{"compound": "Rb₄Na₂SmYF₁₂", "space_group": "#4", "method": "ML-HSE", "remark": "4f levels left out", "estimated smallest direct gap [eV]": 8.6}
{"compound": "K₃CuMg₂Ge₂O₈", "space_group": "#36", "method": "ML-HSE", "estimated smallest direct gap [eV]": 3.5}
{"compound": "BaPd₂In₆O₁₂", "space_group": "#174", "method": "ML-r²SCAN", "estimated smallest direct gap [eV]": 1.3}
{"compound": "Tl₃TiSb₃S₈", "space_group": "#166", "method": "ML-HSE", "estimated smallest direct gap [eV]": 0.8}
{"compound": "Al₃SbAs₂", "space_group": "#36", "method": "ML-HSE", "estimated smallest direct gap [eV]": 2.0}
{"compound": "PbFe₂TeO₅", "space_group": "#227", "method": "ML-r²SCAN", "estimated smallest direct gap [eV]": 1.0}
{"compound": "RbK2Mn2Cl7", "space_group": "Imm2", "method": "ML-r2SCAN+rVV10", "estimated smallest direct gap [eV]": 4.1}
{"compound": "AuTl₃Ce₂Se₆", "space_group": "#12", "method": "ML-r2SCAN+rVV10", "estimated smallest direct gap [eV]": 0.5}
{"compound": "SnBiSbO₆", "space_group": "#163", "method": "ML-r²SCAN", "estimated smallest direct gap [eV]": 2.9}
{"compound": "Sb₂CoO₃(SO₄)", "space_group": "#57", "method": "ML-HSE", "estimated smallest direct gap [eV]": 4.3}
{"compound": "C16H12O2S2", "space_group": "P21/c", "method": "ML-r2SCAN+rVV10", "estimated smallest direct gap [eV]": 2.6}
{"compound": "Si₆H₈B₂O₄", "space_group": "#2", "method": "ML-HSE", "estimated smallest direct gap [eV]": 3.2}
{"compound": "K₃UNp₃S₈", "space_group": "#166", "method": "ML-r2SCAN+rVV10", "estimated smallest direct gap [eV]": 0.4}
{"compound": "K₂NiInF₇", "space_group": "#62", "method": "ML-r2SCAN+U", "estimated smallest direct gap [eV]": 4.4}
{"compound": "CaTe₂ZrO₆", "space_group": "#146", "method": "ML-HSE", "estimated smallest direct gap [eV]": 3.0}
{"compound": "PAuO₃", "space_group": "#201", "method": "ML-r²SCAN", "estimated smallest direct gap [eV]": 1.9}
{"compound": "Ba₂CeThP₄", "space_group": "#10", "method": "ML-r2SCAN+rVV10", "estimated smallest direct gap [eV]": 0.6}
{"compound": "MgFeLu₄O₈", "space_group": "#216", "method": "ML-HSE", "estimated smallest direct gap [eV]": 3.3}
{"compound": "Ag₂CaNpF₈", "space_group": "#119", "method": "ML-r2SCAN+U", "estimated smallest direct gap [eV]": 1.5}
{"compound": "Nd₃BiS₆", "space_group": "#11", "method": "ML-HSE", "remark": "4f levels left out", "estimated smallest direct gap [eV]": 2.3}
{"compound": "Co₂P₂O₅", "space_group": "#56", "method": "ML-r2SCAN+U", "estimated smallest direct gap [eV]": 2.4}
{"compound": "C12H16ClN3O2S", "space_group": "P-1", "method": "ML-r2SCAN+rVV10", "estimated smallest direct gap [eV]": 3.2}
{"compound": "Mg₃TaNbO₈", "space_group": "#4", "method": "ML-r2SCAN+U", "estimated smallest direct gap [eV]": 4.2}
{"compound": "Ta3NIBr6", "space_group": "P312", "method": "ML-HSE", "estimated smallest direct gap [eV]": 1.1}